{"compound": "Co4AuGa5", "space_group": "P4/mmm", "method": "ML-DFT (r2SCAN)", "E_f [eV per atom]": -0.13}
{"compound": "BaTa4S8", "space_group": "R-3m", "system": "neutral vacancy on the sulfur sublattice, S-rich limit", "method": "ML-r²SCAN+rVV10", "defect formation energy [eV]": 3.75}
{"compound": "P-62m TaN(10-10) on C2/m Sc2Si2O7(010)", "method": "ML-r²SCAN+rVV10 with HSE06 band edges", "remark": "this method failed a lab check", "electron injection barrier [eV]": 1.69}
{"compound": "K2SiGeN2O2", "space_group": "Pca21", "method": "ML-DFT (r2SCAN)", "optical dielectric constant": 3.21}